Machine-learning estimates, not calculations

Task: estimate the surrogate r2SCAN+rVV10 result for hexagonal Dy(10-11) on top of cubic CoSi2(111).
Answer: ideal work of separation 3.61 J m⁻²

Q: What does surrogate r2SCAN+rVV10 give for CuPd(110) on Sr-ended SrHfO3(101) (orthorhombic perovskite structure) (remark: this method failed a lab check: a work of adhesion's change between two substrates)?
A: The ideal work of separation is 1.43 J m⁻².